Neither calculated nor measured, every value below is a machine-learned model's estimate of what the named method would find. Some random noise has been added.

The ML-predicted r2SCAN prediction for the dopant segregation energy (positive if the dopant prefers the semiconductor interior to every interface site) of Te substituting for Ge where Ta meets Ge(110) (remark: an idealized interface) is -2.95 eV.
The table lists the ML-predicted r2SCAN segregation energy (energy change on moving the dopant from inside the semiconductor to its most stable interface site) for the Ge_Si substitutional defect at the plane of contact between amorphous Mg0.8Al0.2O1.1 and Si(001) (remark: an idealized interface; a learned potential made the glass) as about 0.0 eV.
If you need the interfacial segregation energy for interstitial Cu at the HfMo2/Si(110) interface (remark: an idealized interface), ML-predicted r2SCAN gives -2.6 eV.
If ML-predicted r2SCAN is used for an interstitial Al atom at the junction of Os and Ge(110) (remark: an idealized interface), the resulting dopant segregation energy is -3.3 eV.
If you need the interfacial segregation energy (energy at the preferred interface site, taking the semiconductor interior as zero) for the N interstitial at the Ge(110) face beneath a layer of NbSi2 (CrSi2 type) (remark: an idealized interface), ML-predicted r2SCAN gives -2.7 eV.
We report the ML-predicted r2SCAN energy of segregation (dopant at the optimal interface site minus dopant in the semiconductor) for the YPd3/Si(001) heterointerface hosting one Mo atom in an interstitial position (remark: an idealized interface) as -1.99 eV.
Q: What is the ML-predicted r2SCAN bulk-to-interface transfer energy (dopant energy at the best interface site minus that in the semiconductor) for the Al-on-Ge substitution at the plane of contact between HfGe2 and Ge(001) (remark: an idealized interface)? A: about -0.5 eV.
With the ML-predicted r2SCAN functional, the dopant segregation energy (positive if the dopant prefers the semiconductor interior to every interface site) for a single N atom replacing Si at the plane of contact between HfH2 and Si(001) (remark: an idealized interface) works out to -2.7 eV.
Density functional theory with ML-predicted r2SCAN puts the interface segregation energy (referenced to the dopant inside the semiconductor, negative if the best interface site attracts it) for an interface between Re and Si(110) containing the vanadium interstitial (remark: an idealized interface) at about -2.1 eV.
For the HfRh/Si(111) interface with the P_Si substitutional defect (remark: an idealized interface), the ML-predicted r2SCAN segregation energy per atom (most stable interface position minus a position inside the semiconductor) is -0.9 eV.
System: substitutional Te on the Si site at the boundary between SiGe(001) and a film of LaTe (remark: an idealized interface); functional: ML-predicted r2SCAN; bulk-to-interface transfer energy (dopant energy at the best interface site minus that in the semiconductor): -1.9 eV.
Result for an extra N atom between lattice sites at the boundary between Si(001) and a film of amorphous HfO2 (remark: an idealized interface; a learned potential made the glass), ML-predicted r2SCAN level, interface segregation energy (referenced to the dopant inside the semiconductor, negative if the best interface site attracts it): -0.84 eV.
Here the segregation energy (final minus initial energy as the dopant leaves the semiconductor interior for the best interface site) for interstitial Cr at the boundary between Si(110) and a film of Sb (remark: an idealized interface) is given by ML-predicted r2SCAN as 0.0 eV.
With exchange and correlation described by ML-predicted r2SCAN, the segregation energy per atom (most stable interface position minus a position inside the semiconductor) for the Be-on-Si substitution at the buried interface of ZrGe-covered Si(111) (remark: an idealized interface) is about -2.9 eV.
Going by ML-predicted r2SCAN, the segregation energy (best interface site versus semiconductor bulk, negative values favour pile-up) for an extra Pt atom between lattice sites located at the Ge(110)/ErSi (CrB type) boundary (remark: an idealized interface) should be -2.5 eV.
ML-predicted r2SCAN predicts the interfacial segregation energy for the Ni_i defect in the interfacial region of LaSi2 (ThSi2 type)/Ge(001) (remark: an idealized interface) to be -2.1 eV.
What does ML-predicted r2SCAN give for the best-site segregation energy (interface minus semiconductor interior) of the Au_i defect where ZrW2 (relaxed from COD 1540828) meets Si(001) (remark: an idealized interface)? about -3.0 eV.
Checked the ML-predicted r2SCAN segregation energy per dopant atom for Te on the Si sublattice at the junction of RhGe and SiGe(110) (remark: an idealized interface) and got about -2.5 eV.
